We used a machine-learned model to estimate what the named method would give for every value below; these are not calculations or measurements. Some random noise has been added.

ML-predicted r²SCAN+rVV10 predicts the relaxed work of separation (cost per unit area of detaching the film, with the impurity on the more favourable face) for an overlayer of Ti(0001) on BaO-terminated cubic perovskite-structured BaZrO$_{3}$(001) with H at a coverage of 0.33 ML at the buried interface (remark: this method failed a lab check: a work of adhesion's change between two substrates) to be 1.40 J/m2.
The ML-predicted r²SCAN data give the work of adhesion (energy per area to part the interface into relaxed surfaces, leaving the impurity where the energy is lower) for Cu(001) on aluminium diboride-structured MgB$_{2}$(10-11) with an amount of N equivalent to 1/2 ML between them (remark: not checked against measurements) as 1.6 J/m2.
Density functional theory with ML-predicted r²SCAN puts the relaxed work of separation for Cu(111) on ZrO$_{2}$(101) (tetragonal zirconia type) with H impurities at 6.6e14 cm⁻² between them (remark: not checked against measurements) at about 0.54 J/m2.
Within the ML-predicted r²SCAN+rVV10 approximation, the relaxed work of adhesion for the Fe(110)/MnP-structured NiGe(011) junction incorporating 4.7e14 atoms/cm² of Cl (remark: this method has passed no lab check, and failed one on pairs that react) takes the value 1.1 J/m2.
The ML-predicted r²SCAN value of the relaxed separation work for TiN(001) on TiSi$_{2}$(001) (C49 type) with O impurities at 1.3e15 cm⁻² trapped beneath the film (remark: not checked against measurements) is about 1.21 J/m2.
We report the ML-predicted r²SCAN+rVV10 relaxed separation work for Ag(001) bonded to TiSi$_{2}$(111) (C49 type) with 1 ML of F in between (remark: this method has passed no lab check, and failed one on pairs that react) as 0.9 J/m2.
System: the interface between In(101) and Ta-terminated aluminium diboride-structured TaB$_{2}$(0001) containing 1/2 ML of S (remark: this method has passed no lab check, and failed one on pairs that react); functional: ML-predicted r²SCAN+rVV10; relaxed work of separation (cost per unit area of detaching the film, with the impurity on the more favourable face): 1.3 J/m2.
In the ML-predicted r²SCAN+rVV10 description of Re(0001) in contact with X1 oxyorthosilicate-structured La$_{2}$SiO$_{5}$(-101) across an interface containing Mg at a coverage of 1/4 ML (remark: this method failed a lab check: a work of adhesion's change between two substrates), the relaxed work of separation (impurity left on the energetically preferred surface) is 1.22 J/m2.
Applied to the Ni(001)/Ga$_{2}$O$_{3}$(010) (β-gallia type) stack with N impurities at 1.0e15 cm⁻² between the layers (remark: this method failed a lab check: a work of adhesion's change between two substrates), ML-predicted r²SCAN+rVV10 gives the interfacial work of separation as 0.9 J/m2.
The ML-predicted r²SCAN+rVV10 value of the relaxed film-substrate work of separation for the RuAl(110)/rhombohedral MoB2-structured MoB$_{2}$(10-14) interface after the addition of Al at a coverage of 0.56 ML (remark: this method has passed no lab check, and failed one on pairs that react) is about 2.9 J/m2.
